At the ML-DFT (r2SCAN) level, amorphous Hf51B29Y20 oxide (remark: a learned potential made the glass) shows a static dielectric constant of 14.9.
At the ML-DFT (r2SCAN) level, amorphous S50Si33Sn17 oxide (remark: a learned potential made the glass) shows a static dielectric constant of 6.01.
According to ML-DFT (r2SCAN), amorphous Ti68Al32 oxide (remark: a learned potential made the glass) has a static dielectric constant of 22.0.
According to ML-DFT (r2SCAN), Sn$_{67}$Ge$_{14}$Sb$_{19}$ amorphous alloy (remark: a learned potential made the glass) has a static dielectric constant of 29.2.